Cs and Sb on each other's sites in CsCdCu2Sb3 [P2] (charge: 0) was studied in ML-r²SCAN, where its energy to exchange two nearby atoms equals 2.10 eV.
Within ML-r²SCAN, a single Ti ↔ B site swap in B5Ti8 [#160] (charge: 0) is found to have an energy to exchange two nearby atoms of 4.59 eV.
A single Ge ↔ Ba site swap in Ba5GeBi2 [#62] (charge: 0) was studied in ML-r2SCAN+rVV10, where its energy to exchange two nearby atoms equals 4.00 eV.
Within ML-r²SCAN, a single Co ↔ Ti site swap in BaCoTi3 [#107] (charge: 0) is found to have an energy to exchange two nearby atoms of 1.22 eV.
Within ML-r²SCAN, a single Si ↔ Ta site swap in Ta3Si [#82] (charge: 0) is found to have an energy to exchange two nearby atoms of 3.26 eV.
A single Sr ↔ Rh site swap in Sr2Rh3 [#64] (charge: 0) was studied in ML-r²SCAN, where its energy to exchange two nearby atoms equals 2.95 eV.
Within ML-r²SCAN, Ge and Bi on each other's sites in BiGe7 [P-43m] (charge: 0) is found to have an energy to exchange two nearby atoms of -0.18 eV.
Within ML-r²SCAN, a single Ta ↔ Sm site swap in SmTaN2 [#62] (charge: 0) is found to have an energy to exchange two nearby atoms of 3.92 eV.
A single Ir ↔ Si site swap in LaIr3Si2 [#74] (charge: 0) was studied in ML-r²SCAN, where its energy to exchange two nearby atoms equals 3.46 eV.
Within ML-r²SCAN, a single Ba ↔ Rh site swap in BaMg2ZnBiRh10 [#6] (charge: 0) is found to have an energy to exchange two nearby atoms of 3.50 eV.
Within ML-r²SCAN, a single Mn ↔ Sb site swap in CoMnSbF [#129] (charge: 0) is found to have an energy to exchange two nearby atoms of 2.77 eV.
A single Co ↔ Ce site swap in CeCo2Al8 [#55] (charge: 0) was studied in ML-r²SCAN, where its energy to exchange two nearby atoms equals 4.06 eV.
Within ML-r²SCAN, a single Sr ↔ Mg site swap in SrMg2As2 [#164] (charge: 0) is found to have an energy to exchange two nearby atoms of 2.70 eV.
A single Ag ↔ Fe site swap in Ag2Fe2O2SeS [#99] (charge: 0) was studied in ML-r²SCAN, where its energy to exchange two nearby atoms equals 1.19 eV.
A single In ↔ Zn site swap in Ir5ZnIn2B2 [#127] (charge: 0) was studied in ML-r²SCAN, where its energy to exchange two nearby atoms equals 0.23 eV.
Cu and Cr on each other's sites in CuCr2S4 [Fd-3m] (charge: 0) was studied in ML-r²SCAN, where its energy to exchange two nearby atoms equals 1.36 eV.
Within ML-r²SCAN, W and Zr on each other's sites in Zr3WRe5 [R-3] (charge: 0) is found to have an energy to exchange two nearby atoms of 1.37 eV.
A single Ag ↔ Te site swap in MgAg2TeO4 [#12] (charge: 0) was studied in ML-r²SCAN, where its energy to exchange two nearby atoms equals 2.31 eV.
Ge and Nb on each other's sites in Nb11Ge10 [I4/mmm] (charge: 0) was studied in ML-r²SCAN, where its energy to exchange two nearby atoms equals 2.89 eV.
Within ML-r²SCAN, a single Lu ↔ Ni site swap in LuNiGe2 [#63] (charge: 0) is found to have an energy to exchange two nearby atoms of 3.43 eV.
A single Na ↔ Ga site swap in Na2CrGaO4 [#33] (charge: 0) was studied in ML-r²SCAN, where its energy to exchange two nearby atoms equals 2.25 eV.
Within ML-r²SCAN, a single Mn ↔ Sn site swap in Mn2Sn [#62] (charge: 0) is found to have an energy to exchange two nearby atoms of 1.15 eV.
Within ML-r²SCAN, a single Au ↔ Nb site swap in NbAu2 [#191] (charge: 0) is found to have an energy to exchange two nearby atoms of 2.68 eV.
A single Au ↔ In site swap in KAu3In3 [#59] (charge: 0) was studied in ML-r²SCAN, where its energy to exchange two nearby atoms equals 0.55 eV.
A single Al ↔ Hg site swap in HgAl4As4Se [#115] (charge: 0) was studied in ML-r²SCAN, where its energy to exchange two nearby atoms equals 0.18 eV.
A single B ↔ V site swap in V4BC2 [#63] (charge: 0) was studied in ML-r²SCAN, where its energy to exchange two nearby atoms equals 6.83 eV.
A single Ag ↔ Mo site swap in Ca12AgMo4Pt [#71] (charge: 0) was studied in ML-r²SCAN, where its energy to exchange two nearby atoms equals 0.83 eV.
Within ML-r2SCAN+rVV10, Nb and Mo on each other's sites in CaNb2Mo3O15 [Pn-3] (charge: 0) is found to have an energy to exchange two nearby atoms of 1.88 eV.
A single Ga ↔ Si site swap in Ga2Si2O7 [#12] (charge: 0) was studied in ML-r²SCAN, where its energy to exchange two nearby atoms equals 1.73 eV.
Within ML-r2SCAN+U, Mg and Sb on each other's sites in MgSb2S6 [P42/mnm] (charge: 0) is found to have an energy to exchange two nearby atoms of 0.62 eV.
Within ML-r²SCAN, a single Ga ↔ Ho site swap in HoGaC6N4O4 [#121] (charge: 0) is found to have an energy to exchange two nearby atoms of 2.89 eV.
A single Sb ↔ Cr site swap in CrSb2S6 [#12] (charge: 0) was studied in ML-r2SCAN+rVV10, where its energy to exchange two nearby atoms equals 0.50 eV.